Surrogate-model predictions

| compound | theory | remark | result |
|---|---|---|---|
| lanthanum oxysulfide (0001) covered by cadmium (10$\bar{1}$0) | surrogate r²SCAN+rVV10 | this method failed a lab check: work of separation | work of separation per unit area 0.5 J/m2 |
| zinc fluoride (101) covered by Ag$_{2}$ZnSiO$_{4}$ (010) | surrogate r²SCAN+rVV10 | - | work of separation per unit area 0.8 J/m2 |
| Pnma PtSi(101) on R-3m RbTmO2(0001) | surrogate r²SCAN+rVV10 | this method failed a lab check: work of separation | work of separation per unit area 0.5 J/m2 |
| cerium (111)/rutile-structured titanium dioxide (110) stack | surrogate r²SCAN+rVV10 | this method failed a lab check: a work of adhesion's change between two substrates | interface separation energy 2.8 J/m2 |